Estimated by a model fitted to DFT

Calculations on the complex formed by a substitutional Sn impurity and an interstitial Cl atom (Sn_C–Cl_i) in cubic diamond (C) with ML-estimated HSE06 hybrid DFT (remark: shallow levels aren't counted) yield a (+1/0) charge transition level below the CBM of 2.42 eV.